# Properties predicted by machine learning for materials that may not exist (not simulated directly)

We ran ML-r2SCAN+rVV10 shifted to the HSE06 gap on CaSrAl₂Br₈ [R-3] and found that its photovoltaic efficiency limit of a 0.5 μm film from direct optical transitions is 0 %.

When Sr2Mg4Cu3In [P-4m2] is calculated with ML-r2SCAN, the elastic tensor component C33 is 59 GPa.

We ran ML-r2SCAN+U+rVV10 shifted to the HSE06 gap on Ba2VBr6 [P21/c] and found that its n(589 nm) is 1.9.

When SmIrGe₃ [I4mm] is calculated with ML-r2SCAN, the bare Drude plasma energy is 4.0 eV.